Surrogate-model predictions.

Calculations on the lithium zirconium sulfide Li3ZrS4 (I-42m) (for T = 300 K) with ML-DFT (r2SCAN) yield an isotopically pure κph of 3.4 W m⁻¹ K⁻¹.
With ML-r2SCAN+rVV10, we obtain for the tin strontium manganese sulfide SnSrMnS3 (Pnma) (for T = 300 K) an isotopically pure κph of 1.11 W m⁻¹ K⁻¹.
Calculations on LiCoC4O4 (Cmc2_1) (temperature: 300) with ML-DFT (r2SCAN) yield a Tr(κL)/3 of the isotopically pure material at 300 K (BTE, r2SCAN functional) of 1.61 W m⁻¹ K⁻¹.
Calculations on Sc5AgGeS10 (P3m1) (at 300 K) with ML-DFT (r2SCAN) yield an isotopically pure κph of 2.26 W m⁻¹ K⁻¹.
Calculations on the calcium bismuth platinum oxide CaBi2PtO6 (R3) (for T = 300 K) with ML-DFT (r2SCAN) yield an isotopically pure κph of 2.37 W m⁻¹ K⁻¹.
Calculations on Sr2Ca3Ga5Ge2N11 (Pmn2_1) (temperature: 300) with ML-DFT (r2SCAN) yield a Tr(κL)/3 of the isotopically pure material at 300 K (BTE, r2SCAN functional) of 3.7 W m⁻¹ K⁻¹.
Calculations on YOF (P4_2/m) (for T = 300 K) with ML-r2SCAN+U yield an isotopically pure κph of 6.1 W m⁻¹ K⁻¹.
Calculations on Ba3MgSi2O8 (P-6) (for T = 300 K) with ML-DFT (r2SCAN) yield an isotopically pure κph of 1.77 W m⁻¹ K⁻¹.